Learned estimates of DFT results for materials that may not exist (not first-principles results):

When the tetragonal WO3(001)/hexagonal MoSe2(0001) interface is calculated with ML-r2SCAN+rVV10 with HSE06 band edges, the valence band offset E_v(film) − E_v(substrate) is -2.17 eV.
When R-3c GaF3(0001) on R-3m CuInO2(11-20) is calculated with ML-r2SCAN+rVV10 with HSE06 band edges, the valence band offset E_v(film) − E_v(substrate) is -5.17 eV.
We ran ML-r2SCAN+rVV10 with HSE06 band edges on the cubic LiF(100)/tetragonal LaSF(101) interface, fit 3 and found that its valence band offset E_v(film) − E_v(substrate) is -3.58 eV.
When the TiO2(110) (P42/mnm)/tetragonal SnO(001) interface is calculated with ML-r2SCAN+rVV10 with HSE06 band edges, the valence band offset E_v(film) − E_v(substrate) is -2.77 eV.
We ran ML-r2SCAN+rVV10 with HSE06 band edges on the orthorhombic Ca3Ti2O7(100)/rhombohedral Ba2NF(10-14) interface and found that its valence band offset E_v(film) − E_v(substrate) is -2.17 eV.
We ran ML-r2SCAN+rVV10 with HSE06 band edges on the cubic AlSb(110)/orthorhombic GdGaO3(001) interface, fit 2 (remark: 4f levels left out) and found that its valence band offset E_v(film) − E_v(substrate) is 3.50 eV.
When the tetragonal Sr3Ti2O7(001)/cubic BAs(110) interface is calculated with ML-r2SCAN+rVV10 with HSE06 band edges, the valence band offset E_v(film) − E_v(substrate) is -0.34 eV.
We ran ML-r2SCAN+rVV10 with HSE06 band edges on Pmn21 Cu2ZnSiS4(010) on Pnma CaSnO3(010) and found that its valence band offset E_v(film) − E_v(substrate) is 1.87 eV.